formula, space group, theory, remark, result
CaGaP amorphous alloy (atomic ratio Ca:Ga:P = 81:13:6), -, ML-r²SCAN, a learned potential made the glass, volumetric mass density 2.05 g/cm^3
InNZr3(10-12), "P3121, trigonal", ML-r²SCAN, -, E_vac − EF 3.49 eV
YFe, R-3m, ML-r2SCAN+rVV10, -, bare plasma frequency ωpl 2.34 eV
Ir3Cr on top of amorphous HfO2, -, ML-r²SCAN, a learned potential made the glass; this method failed a lab check, effective work function of the metal on the dielectric 4.58 eV
CoIn2Y, "Cmcm, orthorhombic", ML-r²SCAN, -, electrical resistivity at 300 K 44.4 μΩ cm
Ag3O12S3V, "P-1, triclinic", ML-HSE06 with spin-orbit coupling, -, predicted bandgap 3.00 eV
C4GaPt6(001), "Cmcm, orthorhombic", ML-r²SCAN, -, surface energy γ 1.15 J m-2
AuBr6Pu, "C2/m, monoclinic", ML-r2SCAN+rVV10, -, formation energy -0.99 eV per atom